Machine-learning estimates, not calculations

{"compound": "diamond (C)", "system": "P on C's site next to interstitial N", "method": "ML-HSE06", "remark": "shallow levels aren't counted", "+2/+1 level below the conduction band minimum [eV]": 5}
{"compound": "m-HfO2", "system": "Al occupying one Hf site with the Co interstitial as its nearest neighbour", "method": "ML-estimated HSE06", "remark": "shallow levels aren't counted", "energy of the 0/-1 transition below the conduction band bottom [eV]": 1.35}
{"compound": "α-Al2O3", "system": "Mo substituting for Al beside Hf replacing an Al atom", "method": "ML-estimated HSE06", "remark": "shallow levels aren't counted", "distance of the +3/+2 level below the conduction band [eV]": 5.98}
{"compound": "HfZrO4", "space_group": "Pc", "system": "first-neighbour pair formed by F substituting for O and one Mn atom in place of a host Hf atom, an ordered alloy", "method": "ML-estimated HSE06", "remark": "shallow levels aren't counted", "transition level below conduction band (+2/+1) [eV]": 4.76}